Estimated by a model fitted to DFT

crystal, space group, system, functional, remark, result
ZrSiO4, -, "C(O) diffusing via V(O) with charge 0, zircon-type", surrogate r2SCAN, -, migration energy 2.26 eV
zinc-blende ZnTe, -, complex of fluorine substituting for tellurium and a fluorine atom at an interstitial site, estimated HSE06, -, "complex binding energy, F_Te(-1) + F_i(-1) → F_Te–F_i(-2) 0.3 eV"
cubic GaAs, -, extra Be atom between lattice sites adjacent to Ni at an interstitial site, surrogate HSE06, -, neutral binding energy 0.45 eV
polar orthorhombic HfO2, -, N at an interstitial site paired with La at a site normally held by Hf at nearest-neighbour distance, surrogate HSE06, -, neutral complex dissociation energy 2.33 eV
wurtzite GaN, P63mc, Cu at a site normally held by Ga in the first coordination shell of a single I atom replacing N, estimated HSE06, shallow levels aren't counted, thermodynamic +1/0 level above the valence band 0.82 eV
2H-WS2, P63/mmc, I in place of one S atom beside Cl substituting for S, ML-estimated HSE06, -, binding energy (positive if they attract) (Cl_S(0) + I_S(+1) → Cl_S–I_S(+1)) 0.02 eV
zinc-blende ZnS, -, La on Zn's site next to Sc on Zn's site, estimated HSE06, -, binding energy for all-neutral constituents 0.8 eV
MgO, Fm-3m, nearest-neighbour configuration of the B_Mg substitutional defect and the Y_Mg substitutional defect, estimated HSE06, -, fixed-charge binding energy for B_Mg(0) + Y_Mg(+1) → B_Mg–Y_Mg(+1) 0.5 eV
β-Ga2O3, -, Cl on O's site next to W on Ga's site, surrogate HSE06, -, stabilization energy of the pair in Cl_O(+1) + W_Ga(+3) → Cl_O–W_Ga(+4) -1.38 eV
4H-SiC, -, interstitial Li beside Cl on the C site, estimated HSE06, -, neutral-state association energy 1.8 eV
h-BN, P63/mmc, 1NN complex of P at a site normally held by B with the Li-on-B substitution, ML-estimated HSE06, shallow levels aren't counted, +2/+1 charge-state transition energy above the VBM 0.44 eV
α-Al2O3, -, P_Al-Sn_Al complex, estimated HSE06, -, binding energy for all-neutral constituents 0.92 eV